Machine-learning estimates, not calculations

Calculations on a film of Ta (100) on NbTe4 (110) with estimated r2SCAN+rVV10 yield a work of separation (WoS) of 2.6 J/m².
With estimated r2SCAN+rVV10, we obtain for a film of HfSe2 (0001) on tetragonal PbTiO3 (100) a work of separation (WoS) of 0.4 J/m².
With estimated r2SCAN+rVV10, we obtain for a film of La2Sn2O7 (100) on Cu2HgGeS4 (001) a work of separation (WoS) of 1.5 J/m².
With estimated r2SCAN+rVV10, we obtain for a film of TiRu (111) on Pd3Sn (111) a work of separation (WoS) of 3.6 J/m².
With estimated r2SCAN+rVV10, we obtain for a film of Pd13Te3 (111) on AuZn (110) a work of separation (WoS) of 3 J/m².
Calculations on a film of TmIn3 (100) on 4H SiC (0001)A with estimated r2SCAN+rVV10 (remark: this method failed a lab check: work of separation) yield a work of separation (WoS) of 3.4 J/m².
Calculations on a film of Cr3C2 (001) on MgSiAs2 (101) with estimated r2SCAN+rVV10 (remark: this method failed a lab check: work of separation) yield a work of separation (WoS) of 2.4 J/m².
With estimated r2SCAN+rVV10, we obtain for a film of Pd3S (111) on Cu (100) a work of separation (WoS) of 3.3 J/m².
Calculations on a film of cubic TaN (100) on V3S (110) with estimated r2SCAN+rVV10 yield a work of separation (WoS) of 4 J/m².
Calculations on a film of ZrTe (10-11) on CdSnAs2 (110) with estimated r2SCAN+rVV10 (remark: this method failed a lab check: work of separation) yield a work of separation (WoS) of 1.7 J/m².
With estimated r2SCAN+rVV10, we obtain for Cr (110) on a TiC (001) substrate (remark: this method has passed no lab check, and failed one on pairs that react) an interfacial cleavage energy of 3.5 J/m².
With estimated r2SCAN+rVV10, we obtain for a film of BiOI (001) on MoSe2 (0001) a work of separation (WoS) of 0.3 J/m².
Calculations on a film of V2AlC (0001) on BaZnF4 (110) with estimated r2SCAN+rVV10 (remark: this method failed a lab check: work of separation) yield a work of separation (WoS) of 1.7 J/m².
With estimated r2SCAN+rVV10, we obtain for a film of tetragonal YSi2 (001) on La2O2Se (01-11) (remark: this method failed a lab check: work of separation) a work of separation (WoS) of 0.9 J/m².
With estimated r2SCAN+rVV10, we obtain for I4/mmm WSi2(001) on Fm-3m PbSe(100) (remark: this method failed a lab check: work of separation) a work of separation (WoS) of 1.6 J/m².
With estimated r2SCAN+rVV10, we obtain for a film of ZrPtGe (101) on SrNb4O6 (001) a work of separation (WoS) of 1.5 J/m².